In place of calculations or measurements, all entries below give a machine-learned model's estimate of what the named method would yield. Some random noise has been added.

This section concerns the vacancy-centred BeV cluster in silicon-I after capturing an interstitial Ru atom, whose neutral-interstitial binding energy in estimated HSE is 4.0 eV.
Within the estimated HSE approximation, the incremental interstitial binding energy for an extra C atom between lattice sites bound to a vacancy whose nearest neighbours include two Si in diamond-cubic germanium (remark: all defects neutral) takes the value 4.87 eV.
With estimated HSE, the association energy (positive means attraction) for neutral pair from neutral constituents for the P–Ta complex (P_Ge–Taᵢ) in Ge is 0.70 eV.
In the estimated HSE description of a complex of germanium-site sulfur and silicon-site zirconium in zinc-blende Si₀.₅Ge₀.₅ (an ordered alloy), the pairing energy (positive if bound) for neutral defects is about 2.06 eV.
As for a Hf–P defect pair (Hf_{Ge}–P_{Si}) in zinc-blende SiGe (ordered alloy structure), the binding energy (positive if they attract) (between neutral defects) with estimated HSE comes out at 1.34 eV.
Next is the vacancy-dopant cluster Sb4V in diamond cubic Si (Fd-3m) (remark: all defects neutral), where estimated HSE puts the total cluster binding energy at 6.3 eV.
The estimated HSE data give the binding energy (positive if they attract) (between neutral defects) for B on Si's site next to N on Si's site in zinc-blende SiGe (F-43m, an ordered alloy) as 0.8 eV.
For the interstitial trapping energy (energy before capture minus energy after, neutral charge states throughout) for a vacancy whose nearest neighbours include four As in diamond-cubic Ge (Fd-3m, #227) with a single W interstitial attached, the estimated HSE value is 2.1 eV.
When a nearest-neighbor B_i–Co_Si pair in zinc-blende Si0.5Ge0.5 (ordered arrangement of the alloy atoms) is treated with estimated HSE, the pairing energy (positive if bound) for neutral defects is 2.2 eV.
Density functional theory with estimated HSE puts the complex binding energy (positive if bound) for neutral defects for the C_Ge–Mn_i complex in zincblende Si0.5Ge0.5 (ordered alloy phase) at about 0.9 eV.
Result for the complex formed by an Au interstitial and Ga substituting for Si in zinc-blende SiGe (ordered mixed crystal), estimated HSE level, Eb (energy released on pairing) for neutral defects: 1.1 eV.
Using estimated HSE, we find that the association energy for neutral defects (energy released on pairing) for interstitial copper paired with interstitial niobium in α-germanium is about 1.0 eV.
